* P4/nmm HfSiS(001) on Fm-3m BaS(100), fit 2: ML-r²SCAN+rVV10 with HSE06 band edges (remark: this method failed a lab check) Schottky barrier to the conduction band 2.44 eV
* Y₃Sc₁₂Fe₂Co₂Sb₁₅ [R3m, no. 160]: ML-r²SCAN estimated energy band gap 0.00 eV
* Hg₂MgGaF₇ [Imma, no. 74], neutral gallium vacancy, Ga-rich: ML-r²SCAN formation enthalpy 8.93 eV
* TiAl(101) on Y2SiO5(001) (X2 oxyorthosilicate structure): ML-r²SCAN+rVV10 (remark: this method failed a lab check) work of separation W_sep 1.32 J/m2